Machine-learning estimates, not calculations

With ML-hybrid DFT (HSE06), we obtain for a beryllium–phosphorus defect pair (Be_i–P_Zr) in baddeleyite (zirconium(IV) oxide) a binding energy (positive if they attract) (P_Zr(-1) + Be_i(+2) → P_Zr–Be_i(+1)) of 2 eV.
With ML-hybrid DFT (HSE06), we obtain for Cl on C's site next to interstitial Ni in 3C-SiC [F-43m] a binding energy (positive if they attract) (Cl_C(+1) + Ni_i(0) + e⁻ → Cl_C–Ni_i(0)) of 0.51 eV.